Estimates from a network trained on simulations:

When a (0001)-oriented surface of HfZr₂S₆ (P3̄1m) is calculated with ML-r²SCAN+rVV10, the IP is 6.78 eV. We ran ML-r²SCAN+rVV10 on a (100)-oriented surface of Pu₂O₂(TeO₃) (Aem2) and found that its IP is 4.05 eV. When a (001)-oriented surface of BaSrCa₂Zn₂Sb₄ (P1̄) is calculated with ML-r²SCAN+rVV10, the IP is 2.75 eV. We ran ML-DFT-r2SCAN on a (011̄2)-oriented surface of TmY₂O₃BrCl₂ (P3̄m1) (remark: 4f levels left out) and found that its IP is 6.39 eV. We ran ML-r²SCAN+rVV10 on a (110)-oriented surface of MgAg₂GeSe₃O (Cmc2₁) and found that its IP is 5.69 eV. When a (111̄)-oriented surface of Al₂Ge₂O₇ (C2/c) is calculated with ML-DFT-r2SCAN, the IP is 8.12 eV. We ran ML-DFT-r2SCAN on a (001)-oriented surface of Ag₂CdSiSe₂S₂ (C2) and found that its IP is 5.39 eV. When a (0001)-oriented surface of La₁₄Ti₁₂O₄₅ (P3̄) is calculated with ML-DFT-r2SCAN, the IP is 5.45 eV. We ran ML-DFT-r2SCAN on a (201̄)-oriented surface of Fe₂Ti₆O₁₃ (C2/m) and found that its IP is 3.77 eV. When a (102̄)-oriented surface of BaGeS₃ (P2₁/c) is calculated with ML-DFT-r2SCAN, the IP is 5.21 eV. We ran ML-DFT-r2SCAN on a (101̄1)-oriented surface of SrS₂ (P6₃/mmc) and found that its IP is 4.26 eV. When the (120) surface of Ba3GeSe4 (Pmn21) is calculated with ML-r²SCAN+rVV10, the IP is 4.24 eV.